Approximate values from a learned model for known or invented materials:

## SrZr0.75Sn0.25O3/CaHfO3 on BaSnO3(001)
an ML model of a dielectric-dependent hybrid + spin-orbit coupling results
remark: this method failed a lab check
conduction band offset ΔEc (positive if lower in SrZr0.75Sn0.25O3): 0.4 eV

## Ag2BeSnS4 [I-4], neutral S vacancy, S-rich
ML-DFT-r2SCAN results
defect formation enthalpy ΔHf: 1.7 eV

## C3 Ti1 Zr2 [P-3m1, trigonal], (10-11) face
ML-DFT-r2SCAN results
surface energy: 2.5 J/m^2

## LaPt2 on GaAs(001)
ML-r2SCAN with HSE06 band edges results
remark: this method failed a lab check
barrier height ΦBn: 0.4 eV

## Nb2 Ti1 Zn2 [P4/mbm, tetragonal], (301) face
ML-DFT-r2SCAN results
work function: 4.1 eV

## Ni2 O8 P2 Sr1 [R-3, rhombohedral]
ML-PBEsol+U results
static dielectric constant ε0: 13

## Ca1 F6 Li1 Y1 [P3, trigonal], (2-1-11) face
ML-DFT-r2SCAN results
surface energy: 0.7 J/m^2

## Os(0001) on Si-terminated Mo5Si3(110)
ML-r2SCAN+rVV10 results
remark: this method failed a lab check
reversible work per unit area to separate the interface into two free surfaces: 4.4 J/m^2

## Ca3GeO(121)/CeO2(110)
ML-r2SCAN+rVV10 results
remark: this method failed a lab check
work per unit area to separate the interface into two free surfaces: 1.9 J/m^2

## potassium trihydrogen selenite [P21/c, monoclinic]
ML-DFT-r2SCAN results
mh*: 7 m_e

## MgCd4Se5 [P3m1], (10-10) surface
ML-r2SCAN+rVV10 results
ionization energy: 6.1 eV

## amorphous P0.7Hf0.3O1.65 on 4H-SiC
ML-r2SCAN with hybrid band edges results
remark: a learned potential made the glass; this method failed a lab check
electron tunneling barrier: 3.2 eV

## Ta3N5(110)/ZnSnAs2(101), fit 2
ML-r2SCAN+rVV10 results
remark: this method failed a lab check
work per unit area to separate the interface into two free surfaces: 0.9 J/m^2

## P4/nmm TmOI(001) on C2/m Ga2O3(100)
ML-r2SCAN+rVV10 results
remark: this method failed a lab check
work per unit area to separate the interface into two free surfaces: 0.3 J/m^2

## elemental silver [Fm-3m, cubic], dilute Al impurity
ML-DFT-r2SCAN results
heat of solution with respect to the pure elemental solute: -0.2 eV

## Au1 Ga13 P1 Si17 [Pm, monoclinic]
ML-DFT-r2SCAN results
bulk elastic modulus: 86 GPa